Estimated by a model fitted to DFT

Fm-3m Cu(100) on I-42d CuPN2(110) / ML-predicted r2SCAN+rVV10 (remark: this method failed a lab check: work of separation) / work of interfacial separation: 2.09 J m⁻²